None of the values below was calculated or measured; each is a machine-learned estimate of what the named method would yield. Some random noise has been added.

In the ML-predicted r2SCAN description of an interstitial Nb atom at the interface that Si(111) forms with PdH (remark: an idealized interface), the interfacial segregation energy is -1.8 eV.
Method: ML-predicted HSE06; property: pair binding energy; structure: a single Ta atom replacing Te as a nearest neighbour of Sc at a site normally held by Te in monolayer MoTe2 (remark: all defects neutral); value: 1.03 eV.
The value we adopt for the ML-predicted HSE06 binding energy (energy released when two neutral defects form a neutral pair) of the nearest-neighbour configuration of substitutional O on the P site and one S atom in place of a host P atom in zinc-blende GaP is 0.46 eV.
Evaluating the relaxed interfacial work of separation for the Cu(111)/Sc-ended ScB2(0001) (aluminium diboride structure) stack with 2.6e14 N atoms per square centimetre between the layers (remark: this method has passed no lab check, and failed one on pairs that react) with ML-predicted r2SCAN+rVV10 gives about 3.25 J/m².
Going by ML-predicted r2SCAN, the segregation energy (negative when the best interface site is more stable than a site inside the semiconductor) for Sb on the Si sublattice sitting between the RuO2 film and the Si(110) surface (remark: an idealized interface) should be -0.1 eV.
The ML-predicted r2SCAN value of the interface segregation energy for amorphous Dy2O3 on SiGe(001) with the Pd_i defect at the interface (remark: an idealized interface; a learned potential made the glass) is -0.6 eV.
This section concerns a single Mg atom replacing Si in the interfacial region of Li (bcc)/SiGe(110) (remark: an idealized interface), whose segregation energy per dopant atom in ML-predicted r2SCAN is -1.6 eV.
Note on the Sr_Cd substitutional defect in the first coordination shell of the Ti_i defect in CdTe (F-43m): pair binding energy (energy of the isolated neutral defects minus that of the neutral pair) with ML-predicted HSE06 is 1.0 eV.
We report the ML-predicted HSE06 neutral complex binding energy for the nearest-neighbour pair of the Mg_Ge substitutional defect and an extra vanadium atom between lattice sites in SiGe (F-43m) as 2.3 eV.
What does ML-predicted HSE06 give for the pair binding energy (neutral charge states, negative if unbound) of one Ba atom in place of a host Si atom with H on the Si sublattice as its nearest neighbour in Si (Fd-3m)? 3.1 eV.
Turning to one Zr atom in place of a host B atom and the N_i defect on neighbouring sites in BN (F-43m), the ML-predicted HSE06 pair dissociation energy (energy needed to split the neutral pair into isolated neutral defects) amounts to about 3.5 eV.
If you need the defect-pair binding energy for W at an interstitial site immediately neighbouring Al on a host lattice site in Ge (Fd-3m) (remark: all defects neutral), ML-predicted HSE06 gives 1.3 eV.
In the ML-predicted HSE06 description of the complex formed when an interstitial O atom joins a cluster of three Al substituted next to a vacancy in Ge, the attachment energy (one extra neutral interstitial joining a neutral cluster, positive if bound) is 4.5 eV.
The energy of segregation (dopant at the optimal interface site minus dopant in the semiconductor) for C at a site normally held by Ge at the boundary between Ge(111) and a film of Os (remark: an idealized interface), according to ML-predicted r2SCAN, is -0.64 eV.
The ML-predicted r2SCAN data give the segregation energy (dopant energy at the best interface site minus that inside the semiconductor) for substitutional Be on the Si site at the plane of contact between LaPd3 and Si(001) (remark: an idealized interface) as -1.7 eV.
Result for a complex of an extra C atom between lattice sites and an interstitial Hf atom at nearest-neighbour separation in β-Ga2O3, ML-predicted HSE06 level, pair dissociation energy (energy needed to split the neutral pair into isolated neutral defects): 0.7 eV.
